Estimated by a model fitted to DFT

At the ML-predicted HSE06 hybrid DFT level, S on Si's site next to interstitial Cl in 4H-SiC (space group P63mc) (remark: shallow levels aren't counted) shows a (3+/+) charge transition level above the VBM of 0.84 eV.
According to ML-HSE06 hybrid DFT, a silver dopant on a hafnium site neighboring an oxygen vacancy defect in o-hafnium dioxide (space group Pca2₁) (remark: shallow levels aren't counted) has a (+/0) charge transition level above the VBM of 1.28 eV.
According to surrogate HSE06 hybrid DFT, an indium dopant on a magnesium site neighboring an antimony dopant on a magnesium site in MgO (magnesia) (remark: shallow levels aren't counted) has a (-/2-) charge transition level above the VBM of 6.4 eV.
According to ML-predicted HSE06 hybrid DFT, a tin dopant on a tungsten site neighboring a tungsten vacancy defect in 2H-tungsten diselenide (space group P6₃/mmc) (remark: shallow levels aren't counted) has a (2-/3-) charge transition level above the VBM of 1.27 eV.
At the ML-predicted HSE06 hybrid DFT level, a lanthanum dopant on an aluminum site neighboring a niobium dopant on an aluminum site in α-aluminium oxide (space group R-3c) (remark: shallow levels aren't counted) shows a (2+/+) charge transition level above the VBM of 3.87 eV.
According to ML-HSE06 hybrid DFT, a tungsten dopant on a gallium site neighboring lithium at an interstitial site in GaN (gallium(III) nitride) (remark: shallow levels aren't counted) has a (4+/3+) charge transition level above the VBM of 0.75 eV.
At the surrogate HSE06 hybrid DFT level, a fluorine dopant on an oxygen site neighboring a tantalum dopant on a zinc site in InGaZnO₄ (IGZO) (space group P2/m) (alloy with ordered site occupancy) (remark: shallow levels aren't counted) shows a (3+/2+) charge transition level above the VBM of 2.38 eV.
According to surrogate HSE06 hybrid DFT, a hafnium vacancy defect neighboring fluorine at an interstitial site in HfZrO₄ (HZO) (space group Pc) (alloy with ordered site occupancy) (remark: shallow levels aren't counted) has a (-/3-) charge transition level above the VBM of 1.97 eV.
At the ML-estimated HSE06 hybrid DFT level, a rhenium dopant on a gallium site neighboring a zinc dopant on a gallium site in β-gallia (remark: shallow levels aren't counted) shows a (3+/2+) charge transition level above the VBM of 1.28 eV.
At the surrogate HSE06 hybrid DFT level, a strontium dopant on a copper site neighboring hydrogen at an interstitial site in Cu₂O (dicopper oxide) (space group Pn-3m) (remark: shallow levels aren't counted) shows a (2+/+) charge transition level above the VBM of 0.37 eV.
At the estimated HSE06 hybrid DFT level, a silver dopant on a zinc site neighboring manganese at an interstitial site in ZnO (zinc(II) oxide) (remark: shallow levels aren't counted) shows a (+/0) charge transition level above the VBM of 2.15 eV.
According to estimated HSE06 hybrid DFT, a carbon dopant on a silicon site neighboring a tantalum dopant on a silicon site in ZrSiO₄ (zirconium orthosilicate) (space group I4₁/amd) (remark: shallow levels aren't counted) has a (+/-) charge transition level above the VBM of 5.12 eV.
At the ML-HSE06 hybrid DFT level, a zirconium vacancy defect neighboring nickel at an interstitial site in baddeleyite (zirconium oxide) (remark: shallow levels aren't counted) shows a (+/0) charge transition level above the VBM of 1.48 eV.
At the surrogate HSE06 hybrid DFT level, a scandium dopant on a silicon site neighboring a nitrogen vacancy defect in β-silicon nitride (remark: shallow levels aren't counted) shows a (2-/3-) charge transition level above the VBM of 5.72 eV.
According to estimated HSE06 hybrid DFT, an aluminum dopant on a silicon site neighboring an iron dopant on a silicon site in hafnon (hafnium orthosilicate) (remark: shallow levels aren't counted) has a (+/0) charge transition level above the VBM of 0.84 eV.
At the ML-HSE06 hybrid DFT level, Ge on La's site next to Zn on La's site in hexagonal La2O3 (space group P-3m1) (remark: shallow levels aren't counted) shows a (3+/2+) charge transition level above the VBM of 0.1 eV.